At the ML-r2SCAN meta-GGA level, the (2 1 1) cubic Ca<sub>7</sub>O<sub>8</sub> surface [No. 225] shows an ionisation energy of 3.50 eV.
According to ML-r2SCAN meta-GGA, the (0 1 0) orthorhombic KAsO<sub>2</sub> surface [No. 57] has an ionisation energy of 5.10 eV.
At the ML-r2SCAN meta-GGA level, the (0 2 1) monoclinic InSb<sub>2</sub>O<sub>4</sub>I surface [No. 12] shows an ionisation energy of 5.91 eV.
According to ML-r2SCAN meta-GGA, the (0001) hexagonal BeWN<sub>2</sub> surface [No. 194] has an ionisation energy of 3.51 eV.
At the ML-r2SCAN meta-GGA level, the (110) surface of BO [I-42d] shows an ionisation energy of 6.47 eV.
At the ML-r2SCAN meta-GGA level, the (0001) trigonal Nd<sub>2</sub>Cd<sub>6</sub>S<sub>9</sub> surface [No. 157] (remark: 4f levels left out) shows an ionisation energy of 6.19 eV.
According to ML-r2SCAN meta-GGA, the (1 1 0) cubic K<sub>2</sub>LiSb<sub>3</sub>O<sub>9</sub> surface [No. 201] has an ionisation energy of 5.53 eV.
According to ML-r2SCAN meta-GGA, the (1 1 0) orthorhombic Ti<sub>3</sub>WN<sub>6</sub> surface [No. 36] has an ionisation energy of 6.01 eV.
At the ML-r2SCAN meta-GGA level, the (1 1 0) tetragonal RbPN<sub>2</sub> surface [No. 122] shows an ionisation energy of 3.93 eV.
According to ML-r2SCAN+rVV10, the (0 1 0) monoclinic Nb<sub>3</sub>O<sub>6</sub>N surface [No. 9] has an ionisation energy of 6.80 eV.
According to ML-r2SCAN meta-GGA, the (0 1 0) orthorhombic BaAg<sub>2</sub>GeS<sub>4</sub> surface [No. 23] has an ionisation energy of 5.44 eV.
At the ML-r2SCAN meta-GGA level, the (010) surface of SrAcCrRuO6 [Pc] shows an ionisation energy of 4.53 eV.